Estimates, from a fitted model

Chapter 3 focuses on CdInBrO2, with an ML-estimated fundamental band gap of 3.05 eV.
At room temperature the ML-estimated band-gap energy of LaBi2BrCu0.16S3.84 is approximately 1.56 eV.
For comparison, Sr3Nb0.03Sb0.97N0.92O0.06 has an ML-estimated band gap of 1.19 electron volts.
The tabulated ML-estimated fundamental band gap of LiHo0.8Er0.2Se2 is 2.84 eV.
Specification: ML-estimated band gap of Cu7TiS5I, 1.6 eV
Just to confirm, the room-temperature ML-estimated band gap of Cs2PdS2 is 2.7 eV.
So the ML-estimated band-gap energy of Li9Co2O7 (space group P2_13) is 3.16 eV.
Product: BiB2.88Nd0.12O6
ML-estimated band gap energy: 4.39 eV